Estimated by a model fitted to DFT

1. Fe(110)/AgAlSe2(103): surrogate r2SCAN+rVV10 (remark: this method failed a lab check: work of separation) ideal work of separation 2 J m⁻²
2. ZrGe(001)/Ba2ZnSb2(110): surrogate r2SCAN+rVV10 (remark: this method failed a lab check: work of separation) ideal work of separation 1 J m⁻²
3. P4/nmm ZrSiS(001) on I-4 ZnAl2Se4(001): surrogate r2SCAN+rVV10 (remark: this method failed a lab check: work of separation) ideal work of separation 0.3 J m⁻²
4. BiFeO3(11-20)/Ba3V2O8(01-12): surrogate r2SCAN+rVV10 ideal work of separation 1.3 J m⁻²
5. Pna21 ZnSiN2(010) on Cmc21 K2S3(010): surrogate r2SCAN+rVV10 ideal work of separation 0.9 J m⁻²
6. Ba3SiO5(001)/TaON(100): surrogate r2SCAN+rVV10 ideal work of separation 1.6 J m⁻²
7. LaP(100)/tetragonal PbTiO3(210): surrogate r2SCAN+rVV10 ideal work of separation 1.5 J m⁻²
8. ZrSi2(010)/Nb3Te(100): surrogate r2SCAN+rVV10 ideal work of separation 4.4 J m⁻²
9. Pt2Si(100)/SiSe2(010): surrogate r2SCAN+rVV10 (remark: this method failed a lab check: work of separation) ideal work of separation 0.6 J m⁻²
10. Cu3Sn(001)/Pt(100): surrogate r2SCAN+rVV10 ideal work of separation 3.8 J m⁻²
11. GdVO4(100)/TbVO4(100): surrogate r2SCAN+rVV10 ideal work of separation 1.5 J m⁻²
12. Im-3m Li(111) on Im-3m Na(111): surrogate r2SCAN+rVV10 ideal work of separation 0.6 J m⁻²
13. Re(0001) on a ZrSi(111) substrate: surrogate r2SCAN+rVV10 (remark: this method has passed no lab check, and failed one on pairs that react) ideal work of separation 3.8 J m⁻²
14. Pnma HfSi(210) on P4/mmm NbIr(110): surrogate r2SCAN+rVV10 ideal work of separation 4.2 J m⁻²
15. cubic HfO2(111)/MnO(100): surrogate r2SCAN+rVV10 ideal work of separation 1.3 J m⁻²
16. Pm-3m NdB6(111) on R-3 CaPdF6(11-20): surrogate r2SCAN+rVV10 (remark: this method failed a lab check: work of separation) ideal work of separation 2.7 J m⁻²
17. V2GaC(0001)/PbI2(0001): surrogate r2SCAN+rVV10 (remark: this method failed a lab check: work of separation) ideal work of separation 1.3 J m⁻²
18. I4/mcm KInTe2(211) on I4/mmm CaO2(001): surrogate r2SCAN+rVV10 ideal work of separation 0.3 J m⁻²
19. ZnGeAs2(110)/Sr2Sn(001): surrogate r2SCAN+rVV10 ideal work of separation 1.3 J m⁻²
20. I4/mcm Co2B(101) on Fd-3m Si(110): surrogate r2SCAN+rVV10 (remark: this method failed a lab check: work of separation) ideal work of separation 3.8 J m⁻²
21. LaS(100)/YZn(110): surrogate r2SCAN+rVV10 ideal work of separation 1.2 J m⁻²
22. MgH2(100)/tetragonal BaTiO3(100): surrogate r2SCAN+rVV10 ideal work of separation 1 J m⁻²
23. Ti5Te4(110)/hexagonal NbN(10-10): surrogate r2SCAN+rVV10 ideal work of separation 1.2 J m⁻²
24. SrPd2(100)/δ-NbN(100): surrogate r2SCAN+rVV10 ideal work of separation 1.8 J m⁻²